Predictions of a model fitted to DFT for real and hypothetical materials (not simulated directly):

formula; space group; method; result
LaInTeO; R-3m; ML-r2SCAN; ε_inf 8.9
lithium indium telluride (LiInTe2); I-42d; ML-r²SCAN and r²SCAN+rVV10; ε_inf 6.35
La2Se2O7(O2); C2/c; ML-HSE06; ε_inf 3.16
NaYCl4; I-43m; ML-r2SCAN; high-frequency dielectric constant ε_∞ (r2SCAN) 2.85
Zn2Os(CN)6; P-31m; ML-HSE06; ε_inf 3.50
BaZnAs2O5; P3_221; ML-HSE06; ε_inf 3.27
HfZnTeO6; P312; ML-r2SCAN; ε_inf 4.10
Y2ZrSe5; Pnma; ML-HSE06; ε_inf 9.0
Mg2Sn5Se12; P2/m; ML-HSE06; ε_inf 7.82
BeCr2O4; Fd-3m; ML-r²SCAN+U and HSE06; ε_inf 4.33
Ba3Co6Bi4O18; P21/m; ML-HSE06; ε_inf 5.06
LaSmO3; Pnma; ML-r2SCAN; ε_inf 4.35
TlNi2GeVO7; R-3; ML-HSE06; ε_inf 4.07
PtAl6Ti2O8; Fm-3m; ML-HSE06; ε_inf 6.18
defect chalcopyrite zinc aluminum telluride; -; ML-r2SCAN; high-frequency dielectric constant ε_∞ (r2SCAN) 7.33
Ba2CaTe3; Fddd; ML-r²SCAN and r²SCAN+rVV10; ε_inf 5.57
BeH2; Pbcn; ML-r2SCAN; high-frequency dielectric constant ε_∞ (r2SCAN) 3.36
LuGaSClF; P4/nmm; ML-HSE06; ε_inf 5.34
C14H19N3O3; P-1; ML-HSE06; ε_inf 2.76
ordered Ba0.5Sr0.5RaSeS; C2; ML-HSE06; ε_inf 4.52
ordered KAl0.5Ga0.5O2; P2_1/c; ML-HSE06; ε_inf 2.58
Cs4SeF2; Cmmm; ML-r2SCAN; ε_inf 3.04
Cs2ZnSn; Cmcm; ML-r2SCAN; ε_inf 8.4
Ga8BiAs7H8Br8; P3m1; ML-r2SCAN; ε_inf 5.82
Al2CO; Cm; ML-r2SCAN; high-frequency dielectric constant ε_∞ (r2SCAN) 4.78
LiMg14AlO16; P4/mmm; ML-HSE06; ε_inf 2.93
ordered SrYTiAl0.5Ga0.5O6; Pmna; ML-r2SCAN; high-frequency dielectric constant ε_∞ (r2SCAN) 4.52
MnAs3(VO4)6; P1; ML-HSE06; ε_inf 4.07
titanium nitride fluoride (TiNF); Pmmn; ML-r2SCAN; high-frequency dielectric constant ε_∞ (r2SCAN) 7.60
Sr3Sn2Se5; P-31c; ML-HSE06; ε_inf 7.88
LuInO3; P63cm; ML-r2SCAN; ε_inf 4.15
Ag2MgScF7; Imma; ML-HSE06; ε_inf 2.35